# Surrogate-model predictions for known or invented materials

Q: What does ML-r2SCAN+rVV10 give for PuNaCsBr6 (Cc, monoclinic)?
A: The predicted VBM–CBM gap is 0.97 eV.